Surrogate-model predictions

3C-SiC, nearest-neighbor pair of Ga replacing a C atom and C replacing a Si atom
functional: estimated HSE06
pair binding energy at total charge +2: 2.12 eV